Estimates, from a fitted model

# ML-estimated unit-cell parameter a [nm]; ML-estimated volume per atom [Å³ per atom]; ML-estimated Debye temperature [K]; ML-estimated elastic modulus E [GPa]; ML-estimated enthalpy of formation [eV/atom]
tetragonal Ta₀.₂₅V₀.₇₅Te₄ (P4/mcc, tetragonal): 0.683 28.5 163 42.5 -0.25
cubic La₄MnGa₆Si₆ (Im3̄m, cubic): 0.712 19.88 339 124 -0.59
cubic YRh₃C₀.₄₃₅₁Si₀.₀₀₈₉ (Pm3̄m, cubic): 0.4955 15.17 330 204 -0.60
La3Al4Cl (I4/mcm): 0.790 24.6 307 92 -0.9
hexagonal SrB₅ (P6/mmm, hexagonal): 0.4133 10.87 819 271 -0.47
cubic PtCo₆O₈ (Fm3̄m, cubic): 0.767 10.12 443 179 -1.2
hexagonal TeRu₂ (P6₃/mmc, hexagonal): 0.4532 16.69 250 136 -0.12
tetragonal Ti₉Fe₂B₈Ir₁₈ (P4/mbm, tetragonal): 0.895 12.62 370 327 -0.71
Mn3Hg0.29Ge0.71N0.86 (Pm-3m): 0.4494 12.50 401 193 -0.29
tetragonal LaY₂IO₄ (P4/mmm, tetragonal): 0.3976 18.41 301 88 -3.5
tetragonal AgBaF₁₁Zr₂ (I4₁/a, tetragonal): 0.874 14.40 256 44.8 -3.7
rhombohedral LiCd(NO₂)₃ (R3, rhombohedral): 0.738 12.16 291 40.1 -0.68
LaO0.12F0.88BiSSe (P4/nmm): 0.4063 23.4 219 75 -2.0
tetragonal MgAg₂GeSe₄ (I4̄, tetragonal): 0.6039 25.2 190 40.0 -0.54
cubic GaNiFeCo (F4̄3m, cubic): 0.5734 11.88 369 158 -0.23
PrCaRh4 (F-43m): 0.745 18.17 264 131 -0.52
cubic GdCdNi₄ (F4̄3m, cubic): 0.700 14.59 306 149 -0.32
tetragonal IrMnSi (P4/nmm, tetragonal): 0.5142 14.02 355 216 -0.57
tetragonal Sm₀.₁₅Y₀.₈₅FeAsO (P4/nmm, tetragonal): 0.3917 15.84 333 123 -1.9
hexagonal H₃NdGe₂O₇ (P6₃/mcm, hexagonal): 0.986 11.23 395 92 -2.0
tetragonal NdFe₀.₈Ru₁.₂Ge₂ (I4/mmm, tetragonal): 0.4181 17.67 303 145 -0.63
samarium iron garnet (Sm₃Fe₅O₁₂): 1.268 12.22 504 182 -2.6
KCoAs3O9 (P-6c2): 0.663 13.94 381 80 -1.6
hexagonal Ca₃Ir₁₃As₂ (P6/mmm, hexagonal): 0.651 16.50 255 225 -0.32